# Learned estimates of DFT results for real and hypothetical materials

When Hf-terminated HfB2 (0001) (aluminium diboride type) with a Mo (110) overlayer is calculated with ML-r2SCAN+rVV10 (remark: this method failed a lab check), the interfacial cleavage energy is 5.08 J/m^2.
We ran ML-r2SCAN+rVV10 on CuAu(101) on Sb2O3(100) (valentinite structure) (remark: this method failed a lab check) and found that its interfacial cleavage energy is 0.47 J/m^2.
We ran ML-r2SCAN+rVV10 on Ti-terminated Ti2SnC (0001) (211 MAX type) with a Mg (0001) overlayer (remark: this method failed a lab check) and found that its interfacial cleavage energy is 2.68 J/m^2.
When RhSi (110) (FeSi type) with a Cu (001) overlayer is calculated with ML-r2SCAN+rVV10 (remark: this method failed a lab check), the interfacial cleavage energy is 3.00 J/m^2.
When MgSiN2 (010) (β-NaFeO2 type) with an Ir (111) overlayer is calculated with ML-r2SCAN+rVV10 (remark: this method failed a lab check), the interfacial cleavage energy is 2.25 J/m^2.
We ran ML-r2SCAN+rVV10 on Mo-terminated SrMoO3 (001) (cubic perovskite type) with a Sb (0001) overlayer (remark: this method failed a lab check) and found that its interfacial cleavage energy is 0.94 J/m^2.
When Os(0001) on YVO4(110) (zircon structure) is calculated with ML-r2SCAN+rVV10 (remark: this method failed a lab check), the interfacial cleavage energy is 1.15 J/m^2.
When Tl(0001) on Ca-ended CaSnO3(010) (orthorhombic perovskite structure) is calculated with ML-r2SCAN+rVV10 (remark: this method failed a lab check), the interfacial cleavage energy is 0.57 J/m^2.
When Al-terminated Ti3AlC2 (0001) (312 MAX type) with a La (111) overlayer is calculated with ML-r2SCAN+rVV10 (remark: this method failed a lab check), the interfacial cleavage energy is 2.38 J/m^2.
We ran ML-r2SCAN+rVV10 on Mo2C (110) (ζ-Fe2N type) with a Pd (001) overlayer (remark: this method failed a lab check) and found that its interfacial cleavage energy is 4.31 J/m^2.
We ran ML-r2SCAN+rVV10 on YAlO3 (001) (orthorhombic perovskite type) with a RuAl (110) overlayer (remark: this method failed a lab check) and found that its interfacial cleavage energy is 1.70 J/m^2.
We ran ML-r2SCAN+rVV10 on TaC (001) (rock salt type) with a Cr (110) overlayer (remark: this method failed a lab check) and found that its interfacial cleavage energy is 3.22 J/m^2.
When MoSi-terminated Mo3Si (001) (A15 type) with a Pd (111) overlayer is calculated with ML-r2SCAN+rVV10 (remark: this method failed a lab check), the interfacial cleavage energy is 4.40 J/m^2.
When Cu2O (111) (cuprite type) with a TiN (001) overlayer is calculated with ML-r2SCAN+rVV10 (remark: this method failed a lab check), the interfacial cleavage energy is 1.83 J/m^2.
When LaOBr (001) (matlockite type) with a TiN (001) overlayer is calculated with ML-r2SCAN+rVV10 (remark: this method failed a lab check), the interfacial cleavage energy is 0.32 J/m^2.
We ran ML-r2SCAN+rVV10 on NiAl(110) on Ga2O3(01−12) (corundum structure) (remark: this method failed a lab check) and found that its interfacial cleavage energy is 1.69 J/m^2.
We ran ML-r2SCAN+rVV10 on Pb-terminated PbTiO3 (100) (tetragonal perovskite type) with a Ta (110) overlayer (remark: this method failed a lab check) and found that its interfacial cleavage energy is 1.48 J/m^2.
We ran ML-r2SCAN+rVV10 on CaWO4 (001) (scheelite type) with a NiAl (110) overlayer (remark: this method failed a lab check) and found that its interfacial cleavage energy is 0.51 J/m^2.
When TiN(001) on HfO2(001) (tetragonal zirconia structure) is calculated with ML-r2SCAN+rVV10 (remark: this method failed a lab check), the interfacial cleavage energy is 1.13 J/m^2.
When B-terminated MoB2 (0001) (rhombohedral MoB2 type) with a W (110) overlayer is calculated with ML-r2SCAN+rVV10 (remark: this method failed a lab check), the interfacial cleavage energy is 5.40 J/m^2.
When Rh(111) on Pt2Si(112) (ThH2 structure) is calculated with ML-r2SCAN+rVV10 (remark: this method failed a lab check), the interfacial cleavage energy is 3.86 J/m^2.
We ran ML-r2SCAN+rVV10 on Ca-terminated CaSnO3 (010) (orthorhombic perovskite type) with a CuAu (101) overlayer (remark: this method failed a lab check) and found that its interfacial cleavage energy is 0.90 J/m^2.
When TiO2-terminated SrTiO3 (001) (cubic perovskite type) with an Au (001) overlayer is calculated with ML-r2SCAN+rVV10 (remark: this method failed a lab check), the interfacial cleavage energy is 0.93 J/m^2.
We ran ML-r2SCAN+rVV10 on CaWO4 (112) (scheelite type) with a CoAl (110) overlayer (remark: this method failed a lab check) and found that its interfacial cleavage energy is 0.75 J/m^2.
We ran ML-r2SCAN+rVV10 on MgO (001) (rock salt type) with a RuAl (110) overlayer (remark: this method failed a lab check) and found that its interfacial cleavage energy is 0.88 J/m^2.
When SnO2 (110) (rutile type) with a Pt (111) overlayer is calculated with ML-r2SCAN+rVV10 (remark: this method failed a lab check), the interfacial cleavage energy is 1.56 J/m^2.
We ran ML-r2SCAN+rVV10 on Sc2Si2O7 (110) (thortveitite type) with a Nb (110) overlayer (remark: this method failed a lab check) and found that its interfacial cleavage energy is 1.53 J/m^2.
We ran ML-r2SCAN+rVV10 on Pb(001) on ZnO(10−10) (wurtzite structure) (remark: this method failed a lab check) and found that its interfacial cleavage energy is 0.74 J/m^2.
When MgF2 (100) (rutile type) with a CuAu (101) overlayer is calculated with ML-r2SCAN+rVV10 (remark: this method failed a lab check), the interfacial cleavage energy is 0.34 J/m^2.
We ran ML-r2SCAN+rVV10 on Au(001) on HfSi(210) (FeB structure) (remark: this method failed a lab check) and found that its interfacial cleavage energy is 2.82 J/m^2.
We ran ML-r2SCAN+rVV10 on Mo2C (111) (ζ-Fe2N type) with a Sb (0001) overlayer (remark: this method failed a lab check) and found that its interfacial cleavage energy is 1.99 J/m^2.
We ran ML-r2SCAN+rVV10 on LiGaO2 (100) (β-NaFeO2 type) with a Pt3Sn (111) overlayer (remark: this method failed a lab check) and found that its interfacial cleavage energy is 1.85 J/m^2.